Machine-learning estimates, not calculations

hexagonal beryllium(0001) grown on zinc-blende zinc telluride (100) was studied in surrogate r2SCAN+rVV10 (remark: this method failed a lab check: work of separation), where its ideal work of separation equals 0.8 J/m2.

Within surrogate r2SCAN+rVV10, I4/mmm Mn2Au(001) on P-62m Pt2Ge(10-11) is found to have an ideal work of separation of 3.7 J/m2.

hexagonal magnesium(0001) grown on pyrochlore bismuth ruthenate (111) was studied in surrogate r2SCAN+rVV10, where its ideal work of separation equals 3.4 J/m2.

Within surrogate r2SCAN+rVV10, hexagonal molybdenum ditelluride (0001) grown on cubic rubidium hexachlorostannate (111) is found to have an ideal work of separation of 0.3 J/m2.